# Output of a DFT surrogate for real and hypothetical materials (not calculations)

Compound & Space group & Case & Functional & Remark & Result \\
\hline
cubic Rh4InBi12 & Im-3, No. 204 & - & ML-r²SCAN & - & ε″ (interband, 5 eV) 6.2 \\
tetragonal Ta4Co5As5 & I-4, No. 82 & point defect Te_As & ML-HSE06 & further charges may be stable & (+1/0) CTL below the CBM 0.0 eV \\